Estimates, from a fitted model

compound | ML-estimated in-plane lattice constant [Å]
Nd2CrGaS6 (R-3c): 8.23
CaCd(OCN)4 (I-4): 9.76
GePd3 (I-4): 5.362
ZnCu3H6Br2O6 (R-3m): 6.88
Ta0.16Na2Nb2Ba6P1.84O17 (P-3m1): 6.56
Gd2FeGa8 (P4/mmm): 4.348
LiHgSbO4 (P-421m): 6.63
Mn4N0.63C0.37 (Pm-3m): 3.992
NaBi2Sb3S11 (Pn-3): 7.53
Ta3I8 (R-3m): 7.93
SrCuPd (P63mc): 5.452
DyY2Ge2 (I4/mmm): 6.37
Cu0.11Ag0.89I (F-43m): 7.60
Ba0.5Sr0.5Ti0.92Zr0.08O3 (Pm-3m): 4.002
Li2Pd12Zn7 (P-6): 6.85
Li2SrGeSe4 (I-42m): 6.96